Crystal	Space group	Theory	Spin-splitting strength α in the conduction band [eV Å]
TlRhF4	Immm	ML-r²SCAN + SOC	0.0000
trigonal ordered K₀.₅Na₀.₅Cu₃S₂	No. 164	ML-r²SCAN + SOC	0.0000
BaCaSe2	I41/amd	ML-r²SCAN + SOC	0.0000
orthorhombic Sr₃H₅At	No. 63	ML-r²SCAN + SOC	0.0000
KPrSe2	C2/c	ML-r²SCAN + SOC	0.0000
CaYClO6	P-31c	ML-r²SCAN + SOC	0.0000
S14H18O2	P-1	ML-r²SCAN + SOC	0.0000
monoclinic lithium tetraiodoindate	No. 12	ML-r²SCAN + SOC	0.0000
Cs2PdBrCl5	I4mm	ML-r²SCAN + SOC	0.0620
tetragonal TlScF₄	No. 88	ML-r²SCAN + SOC	0.0000
monoclinic K₂Li₂CeO₄	No. 12	ML-r²SCAN + SOC	0.0000
Sr4Ca2Te9	Pbam	ML-r²SCAN + SOC	0.0000
InAg(SeO4)2	P-3m1	ML-r²SCAN + SOC	0.0000
Sr2SiBiAs	P21/m	ML-r²SCAN + SOC	0.0000
MgAs4	P41212	ML-r²SCAN + SOC	0.1648
orthorhombic rubidium tungstate	No. 62	ML-r²SCAN + SOC	0.0000
Mg3ZrO5	Pca21	ML-r²SCAN + SOC	0.0647
cubic zirconium molybdate	No. 198	ML-r²SCAN + SOC	0.1216
cubic Ra₂CaSeO₆	No. 225	ML-r²SCAN + SOC	0.0000
monoclinic Cs₄Nb₂O₇	No. 15	ML-r²SCAN + SOC	0.0000
orthorhombic hafnium tungstate	No. 31	ML-r²SCAN + SOC	0.1010
Ba2ZnPN	P21/m	ML-r²SCAN + SOC	0.0000
rhombohedral Li₄Fe₃ScO₈	No. 166	ML-r²SCAN + SOC	0.0000
triclinic Co₃BiTe₂As₃O₁₅	No. 2	ML-r²SCAN + SOC	0.0000